Neither calculated nor measured, every value below is a machine-learned model's estimate of what the named method would find. Some random noise has been added.

Density functional theory with ML-estimated r2SCAN puts the interfacial dopant segregation energy for Be occupying one Si site at the interface that SiGe3(001) forms with amorphous ZrO1.71N0.19 (remark: an idealized interface; a learned potential made the glass) at -0.96 eV.
Our ML-estimated r2SCAN estimate of the segregation energy (minimum dopant energy over interface sites minus its energy within the semiconductor) for substitutional Se on the Ge site at the interface of Ge(001) with an overlayer of VIr3 (relaxed from COD 1538096) (remark: an idealized interface) is -1.75 eV.
With exchange and correlation described by ML-estimated r2SCAN, the segregation energy (negative when the best interface site is more stable than a site inside the semiconductor) for one Mg atom in place of a host Si atom at the Si(001) face beneath a layer of amorphous Sc0.9Al0.1O1.5 (remark: an idealized interface; a learned potential made the glass) is -1.8 eV.
With exchange and correlation described by ML-estimated r2SCAN, the segregation energy (minimum dopant energy over interface sites minus its energy within the semiconductor) for the C_Si substitutional defect in the interfacial region of ZrW2/Si(110) (remark: an idealized interface) is -1.0 eV.
Method: ML-estimated r2SCAN; property: dopant segregation energy; structure: an interstitial C atom where ScRu meets Si(111) (remark: an idealized interface); value: -2.97 eV.
Our ML-estimated r2SCAN estimate of the interfacial dopant segregation energy for substitutional Mg on the Ge site at the interface between WSi2 (MoSi2 type) and Ge(001) (remark: an idealized interface) is about -1.9 eV.
For Mn at an interstitial site placed at the WSi2-on-Ge(001) interface (remark: an idealized interface), the energy of segregation (dopant at the optimal interface site minus dopant in the semiconductor) at the ML-estimated r2SCAN level of theory is -2.5 eV.
If you need the segregation energy per atom (most stable interface position minus a position inside the semiconductor) for interstitial O at the Si(001) face beneath a layer of amorphous HfSiO4 (remark: an idealized interface; a learned potential made the glass), ML-estimated r2SCAN gives -0.86 eV.
System: a substitutional S atom at the boundary between SiGe(001) and a film of Sr5Ge3 (relaxed from COD 8101451) (remark: an idealized interface); functional: ML-estimated r2SCAN; bulk-to-interface transfer energy (dopant energy at the best interface site minus that in the semiconductor): about -1.6 eV.
The ML-estimated r2SCAN result for the interfacial dopant segregation energy of an extra W atom between lattice sites at an interface site in the Sr5Ge3/SiGe(001) stack (remark: an idealized interface) is -1.1 eV.
What does ML-estimated r2SCAN give for the interface segregation energy (referenced to the dopant inside the semiconductor, negative if the best interface site attracts it) of a single Ni interstitial sitting between the PtGe film and the Si(001) surface (remark: an idealized interface)? about -1.3 eV.
Modelling substitutional B at the boundary between Si(001) and a film of LaGe (relaxed from COD 7222537) (remark: an idealized interface) with ML-estimated r2SCAN, one finds that the interfacial segregation energy is -0.6 eV.
For Cr at an interstitial site at the interface of Zr5Ge3 (Mn5Si3 type) on Si(110) (remark: an idealized interface), the segregation energy (final minus initial energy as the dopant leaves the semiconductor interior for the best interface site) expected from ML-estimated r2SCAN is -2.63 eV.
For substitutional P on the Si site at the boundary between Si(111) and a film of HfRh (remark: an idealized interface), the segregation energy per dopant atom at the ML-estimated r2SCAN level of theory is -0.9 eV.
If you need the interface segregation energy (lowest-energy interface site minus semiconductor bulk site) for Nb at an interstitial site where Zr5Si3 meets Si(111) (remark: an idealized interface), ML-estimated r2SCAN gives -3.0 eV.
In the case of Cl at an interstitial site at the plane of contact between La and Ge(111) (remark: an idealized interface), the interfacial segregation energy from ML-estimated r2SCAN is -4.9 eV.
Modelling the Sn_Si substitutional defect at an interface site in the amorphous Nb2O5/Si(001) stack (remark: an idealized interface; a learned potential made the glass) with ML-estimated r2SCAN, one finds that the best-site segregation energy (interface minus semiconductor interior) is -0.2 eV.
ML-estimated r2SCAN puts the segregation energy per dopant atom for Li at an interstitial site at the interface of Ga on Si(111) (remark: an idealized interface) at -0.6 eV.
